Crystal & Symmetry & System & Functional & Adsorption energy of H by HSE06+D4 [eV] \\
\hline
Th5N6 & Cmcm & (011) surface & an ML model of the study of adsorption in HSE06+D4 (starting from r2SCAN's structures) & -1.08 \\